Predictions of a model fitted to DFT for known or invented materials (not first-principles results):

Compound & Symmetry & Functional & Result \\
\hline
TiV$_2$B$_4$ & #115 & ML-r²SCAN & mean linear thermal expansion at 300 K 5.2 ppm/K \\
Ba$_7$BeTe$_8$ & #5 & ML-r²SCAN & mean linear thermal expansion at 300 K 15.8 ppm/K \\
WRh2 & Immm & ML-r2SCAN, quasi-harmonic to first order & mean linear thermal expansion at 300 K by r2SCAN 7.3 10⁻⁶/K \\
Y2Cd3Si & Pmc21 & ML-r2SCAN, quasi-harmonic to first order & mean linear thermal expansion at 300 K by r2SCAN 14.6 10⁻⁶/K \\
Cd$_2$GeSiN$_4$ & #82 & ML-r2SCAN, quasi-harmonic to first order & mean linear thermal expansion at 300 K by r2SCAN 4.2 10⁻⁶/K \\
HfTiRh$_2$ & #63 & ML-r2SCAN, quasi-harmonic to first order & mean linear thermal expansion at 300 K by r2SCAN 8.0 10⁻⁶/K \\
gadolinium orthovanadate (GdVO$_4$) & #15 & ML-r2SCAN, quasi-harmonic to first order & mean linear thermal expansion at 300 K by r2SCAN 8.7 10⁻⁶/K \\
NbNi3Se5 & P-3m1 & ML-r2SCAN, quasi-harmonic to first order & mean linear thermal expansion at 300 K by r2SCAN 13.7 10⁻⁶/K \\
Ba$_3$Ge$_2$ & #148 & ML-r2SCAN, quasi-harmonic to first order & mean linear thermal expansion at 300 K by r2SCAN 17.5 10⁻⁶/K \\
Y$_3$Sc$_2$ & #136 & ML-r²SCAN & mean linear thermal expansion at 300 K 10.2 ppm/K \\
Hf2AlSi3 & Pmmn & ML-r²SCAN & mean linear thermal expansion at 300 K 8.7 ppm/K \\
C$_8$H$_9$NO$_3$ & #15 & ML-r²SCAN & mean linear thermal expansion at 300 K 21.3 ppm/K \\
MgSc$_5$Ti$_4$N$_8$ & #15 & ML-r2SCAN, quasi-harmonic to first order & mean linear thermal expansion at 300 K by r2SCAN 7.2 10⁻⁶/K \\
EuMnSi$_2$O$_6$ & #15 & ML-r2SCAN+U & mean linear thermal expansion at 300 K 8.5 ppm/K \\
Zr4PN3 & Pm-3m & ML-r2SCAN, quasi-harmonic to first order & mean linear thermal expansion at 300 K by r2SCAN 7.6 10⁻⁶/K \\
Sc$_2$NiMg$_3$ & #166 & ML-r2SCAN, quasi-harmonic to first order & mean linear thermal expansion at 300 K by r2SCAN 14.5 10⁻⁶/K \\
La$_5$In$_4$ & #12 & ML-r2SCAN, quasi-harmonic to first order & mean linear thermal expansion at 300 K by r2SCAN 13.0 10⁻⁶/K \\
Fe$_{15}$Al & #221 & ML-r²SCAN & mean linear thermal expansion at 300 K 11.6 ppm/K \\
Y5Sc3Sn11Pd2Ru4 & P3m1 & ML-r2SCAN, quasi-harmonic to first order & mean linear thermal expansion at 300 K by r2SCAN 10.7 10⁻⁶/K \\
Zn$_2$Co$_{11}$Ge$_5$ & #59 & ML-r2SCAN, quasi-harmonic to first order & mean linear thermal expansion at 300 K by r2SCAN 13.9 10⁻⁶/K \\
Hf$_2$Rh$_5$PtB & #8 & ML-r2SCAN, quasi-harmonic to first order & mean linear thermal expansion at 300 K by r2SCAN 7.9 10⁻⁶/K \\
ZrTiC & #59 & ML-r2SCAN, quasi-harmonic to first order & mean linear thermal expansion at 300 K by r2SCAN 5.7 10⁻⁶/K \\
Sc$_5$N$_3$ & #214 & ML-r2SCAN, quasi-harmonic to first order & mean linear thermal expansion at 300 K by r2SCAN 7.5 10⁻⁶/K \\
In3Cu12Ag4Sn & P-3 & ML-r2SCAN, quasi-harmonic to first order & mean linear thermal expansion at 300 K by r2SCAN 19.5 10⁻⁶/K \\